{"compound": "monoclinic C8H10I2", "space_group": "C2/c", "method": "ML-r2SCAN+rVV10", "mean electron effective mass [m_e]": 2.05}
{"compound": "amorphous 92HfO2-4GeO2-4TeO2 (mol%)", "method": "ML-r2SCAN with HSE06's shift", "remark": "a learned potential made the glass; this method failed a lab check", "predicted Tauc gap [eV]": 4.99}
{"compound": "tetragonal BaHg2Sb2", "space_group": "P4/nmm", "system": "(112) facet", "method": "ML-DFT (r2SCAN)", "adsorption energy of H by r2SCAN [eV]": 0.21}
{"compound": "CuPd(110)/Si3N4(0001) (α-silicon nitride structure)", "method": "ML-r2SCAN+rVV10", "remark": "this method failed a lab check", "work of separation [J/m²]": 2.07}
{"compound": "V(110)/ZnF2(110) (rutile structure)", "method": "ML-r2SCAN+rVV10 with HSE06 band edges", "electron barrier [eV]": 1.34}
{"compound": "CuPd(110)/CaZrO3(001) (orthorhombic perovskite structure)", "method": "ML-r2SCAN+rVV10", "remark": "this method failed a lab check", "work of separation [J/m²]": 1.31}
{"compound": "tetragonal Ir8Pd", "space_group": "I4/mmm", "method": "ML-DFT (PBEsol)", "shear modulus [GPa]": 198}
{"compound": "tetragonal BaMo4O8(CrO4)2", "space_group": "I-42m", "method": "ML-r2SCAN+U", "mean electron effective mass [m_e]": 4.6}